Estimated by a model fitted to DFT

Within ML-predicted r2SCAN, the -1 state of interstitial N atoms in HfO2 (polar orthorhombic) is found to have a rate-limiting migration barrier of 1.04 eV.

Nb_Si bound to a nearest-neighbour Si vacancy in charge state 0 in 4H-SiC was studied in ML-estimated r2SCAN, where its migration energy equals 5.12 eV.

Within ML-r2SCAN, Re atom at an interstitial site in the +3 charge state in zinc-blende GaSb is found to have an activation energy for migration of 1.32 eV.

Te on interstitial sites in charge state +1 in ZnS (zinc-blende) was studied in ML-estimated HSE06, where its hopping barrier for long-range diffusion equals 0.79 eV.